Estimates for ideal, clean interfaces

Formula; Method; Remark; Result
film of LaTe(100) [Fm-3m] on La10Si8O3(10-10) [P6/mmm]; ML-r2SCAN+rVV10; -; ideal work of separation (W_sep) 1.34 J/m²
film of PbS(111) [Fm-3m] on RbLaS2(0001) [R-3m]; ML-r2SCAN+rVV10; -; ideal work of separation (W_sep) 0.91 J/m²
film of IrGe(001) [Pnma] on SrGa4(103) [I4/mmm]; ML-r2SCAN+rVV10; -; ideal work of separation (W_sep) 2.13 J/m²
film of AuSn(0001) [P63/mmc] on TaN(100) [Fm-3m]; ML-r2SCAN+rVV10; -; ideal work of separation (W_sep) 1.63 J/m²
Ga(010) in contact with HfO2(210) (polar orthorhombic hafnia type); ML-r2SCAN+rVV10; this method failed a lab check: a work of adhesion's change between two substrates; separation work 0.93 J/m²
film of TiRe(110) [Pm-3m] on CoSi(111) [P213]; ML-r2SCAN+rVV10; -; ideal work of separation (W_sep) 4.9 J/m²
film of Ru7B3(0001) [P63mc] on HfO2(111) [Fm-3m]; ML-r2SCAN+rVV10; this method failed a lab check: work of separation; ideal work of separation (W_sep) 1.94 J/m²
film of HgIn(11-20) [R-3m] on CaNb2O4(100) [Pbcm]; ML-r2SCAN+rVV10; this method failed a lab check: work of separation; ideal work of separation (W_sep) 1.22 J/m²
film of Tc(0001) [P63/mmc] on MoP(10-10) [P-6m2]; ML-r2SCAN+rVV10; -; ideal work of separation (W_sep) 4.28 J/m²
Ir(111) on B2O3(01−11) (trigonal boria structure); ML-r2SCAN+rVV10; this method failed a lab check: a work of adhesion's change between two substrates; separation work 0.48 J/m²
film of TiN(100) [Fm-3m] on IrSi(101) [Pnma]; ML-r2SCAN+rVV10; -; ideal work of separation (W_sep) 1.9 J/m²
Sr(111) in contact with Ti-terminated Mn5Si3-structured Ti5Si3(10−11); ML-r2SCAN+rVV10; this method has passed no lab check, and failed one on pairs that react; separation work 1.75 J/m²
film of CuAu(101) [P4/mmm] on Sn(101) [I41/amd]; ML-r2SCAN+rVV10; -; ideal work of separation (W_sep) 1.79 J/m²
film of V6Si5(011) [Ibam] on GeTe(111) [Fm-3m]; ML-r2SCAN+rVV10; this method failed a lab check: work of separation; ideal work of separation (W_sep) 1.77 J/m²
film of Ni3Se2(01-12) [R32] on ZrCoBi(110) [F-43m]; ML-r2SCAN+rVV10; this method failed a lab check: work of separation; ideal work of separation (W_sep) 2.14 J/m²
Pm-3m LaMg(110) on P213 CoSi(100); ML-r2SCAN+rVV10; -; ideal work of separation (W_sep) 2.81 J/m²
film of NiSb(0001) [P63/mmc] on RbErO2(0001) [R-3m]; ML-r2SCAN+rVV10; this method failed a lab check: work of separation; ideal work of separation (W_sep) 0.48 J/m²
film of ScPt(111) [Pm-3m] on Zr5Ge3(0001) [P63/mcm]; ML-r2SCAN+rVV10; -; ideal work of separation (W_sep) 3.74 J/m²
I4/mmm Cs2HgO2(001) on Fm-3m BaS(100); ML-r2SCAN+rVV10; -; ideal work of separation (W_sep) 0.69 J/m²
Co(0001) on Si-ended RuSi(111) (caesium chloride structure); ML-r2SCAN+rVV10; this method has passed no lab check, and failed one on pairs that react; separation work 3.77 J/m²
film of CoSi(100) [P213] on NdOBr(001) [P4/nmm]; ML-r2SCAN+rVV10; this method failed a lab check: work of separation; ideal work of separation (W_sep) 0.35 J/m²
R-3m Bi3Se4(0001) on Pbca ZnAs(100); ML-r2SCAN+rVV10; this method failed a lab check: work of separation; ideal work of separation (W_sep) 0.56 J/m²
film of Cr(100) [Im-3m] on Nb2Se9(001) [P-1]; ML-r2SCAN+rVV10; this method failed a lab check: work of separation; ideal work of separation (W_sep) 2.58 J/m²
film of TiGa3(101) [I4/mmm] on SrV2O6(100) [Pnma]; ML-r2SCAN+rVV10; this method failed a lab check: work of separation; ideal work of separation (W_sep) 1.04 J/m²
film of YSi(010) [Cmcm] on MoB2(10-14) [R-3m]; ML-r2SCAN+rVV10; -; ideal work of separation (W_sep) 2.38 J/m²
Amm2 BaTiO3(010) on P4/nmm ThOS(001); ML-r2SCAN+rVV10; -; ideal work of separation (W_sep) 1.11 J/m²
Fm-3m YSe(100) on P21/m HfSe3(001); ML-r2SCAN+rVV10; this method failed a lab check: work of separation; ideal work of separation (W_sep) 1.47 J/m²
film of Zr(0001) [P63/mmc] on K(111) [Im-3m]; ML-r2SCAN+rVV10; -; ideal work of separation (W_sep) 0.99 J/m²
film of YB6(110) [Pm-3m] on AgGaS2(101) [I-42d]; ML-r2SCAN+rVV10; this method failed a lab check: work of separation; ideal work of separation (W_sep) 1.36 J/m²
film of CdP2(100) [Pna21] on BaSnF6(10-10) [R-3]; ML-r2SCAN+rVV10; -; ideal work of separation (W_sep) 0.32 J/m²
film of Pd7Se4(110) [P21212] on NaRhO2(0001) [R-3m]; ML-r2SCAN+rVV10; this method failed a lab check: work of separation; ideal work of separation (W_sep) 1.21 J/m²
film of Lu2WO6(100) [P2/c] on CdP2(110) [Pna21]; ML-r2SCAN+rVV10; -; ideal work of separation (W_sep) 0.94 J/m²